cubic InP(100) on cubic CeO2(111) by ML-r²SCAN+rVV10 with HSE06 band edges -> valence offset (film less substrate) 2.30 eV
Pt2Si/ZnO(0001) metal-semiconductor junction by ML-r²SCAN -> interface energy -0.01 J/m²
Sr2Cu3AlGe4 [P-4m2] by ML-r²SCAN -> formation energy -0.41 eV per atom
Rh(111)–N-terminated Ta2N(−12−11) interface by ML-r²SCAN+rVV10 (remark: this method failed a lab check) -> work of separation 4.28 J/m²
Ru3Mn/HfO2 stack, with 7 interfacial O atoms per nm² by ML-r²SCAN (remark: a learned potential made the glass; this method failed a lab check) -> effective work function 5.18 eV
Ni8Al3Nb4Ta [Fddd] by ML-r²SCAN -> bulk modulus 202 GPa
ScTlS2 [R-3m], (10-17) surface by ML-r²SCAN -> surface energy 0.37 J/m²
β-In0.25Ga1.75O3/β-AlIn0.25Ga0.75O3 heterojunction, pseudomorphic on β-AlGaO3(010) by an ML model of a dielectric-dependent hybrid + spin-orbit coupling (remark: this method failed a lab check) -> electron barrier from the first layer into the second 0.91 eV
CeAl2Ge3Te9 [P21], carriers: electrons by ML-HSE06 with spin-orbit coupling where it matters, over all directions -> electron effective mass 3.4 electron masses
rocksaline MgMoN2(0001) on half-Heusler YPtSb(110) by ML-r²SCAN+rVV10 with HSE06 band edges -> valence offset (film less substrate) -0.12 eV
Zn(0001)–Ta2O5(100) interface by ML-r²SCAN+rVV10 (remark: this method failed a lab check) -> work of separation 0.50 J/m²
a-Hf-Al-Si-Lu-O (cation ratio Hf:Al:Si:Lu = 51:21:17:11) by ML-r²SCAN+rVV10 (remark: a learned potential made the glass) -> density 7.13 g/cm³
Cu10BaTe5S8 [P4/mmm] by ML-r²SCAN+rVV10 -> formation energy -0.31 eV per atom
tetragonal ZrSiS(001) on tetragonal InPS4(100) by ML-r²SCAN+rVV10 with HSE06 band edges (remark: this method failed a lab check) -> electron barrier 0.99 eV
NaAgI2 [P4/mmm] by ML-r²SCAN+rVV10 -> formation energy -0.82 eV per atom
Ni3Fe2Ti11O29 [C2/c], at 300 kelvin by ML-r²SCAN+U -> isotopically pure lattice thermal conductivity 4.3 W/(m K)
In0.75Al0.1875Ga0.0625As/In0.125Ga0.875As heterojunction, pseudomorphic on In0.875Al0.125As(001) by ML-HSE06 + spin-orbit coupling (remark: this method failed a lab check) -> hole barrier from the first layer into the second -0.33 eV
NASICON-type SrZr4P6O24 by ML-r²SCAN -> hole mass 17.0 m_e
CdTlBrCl2 [Cmcm], (010) surface by ML-r²SCAN+rVV10 -> surface energy 0.26 J/m²
CrAcO4Cl [C2/m], (110) surface, from the bulk band edges by ML-r²SCAN -> ionization energy 8.25 eV
PtGaGe2 [P2_1/m], (10-1) surface by ML-RPBE -> adsorption energy of CO by RPBE -0.33 eV
Al10GeP6S7 [Pna2_1] by ML-HSE -> predicted band gap 2.19 eV
Mg16Sc3Ge2Pd2 [I4/m] by ML-r²SCAN (remark: without LO-TO splitting) -> highest zone-center phonon 305 cm⁻¹
LaCa12Ba [P321] by ML-r²SCAN -> plasma frequency 1.66 eV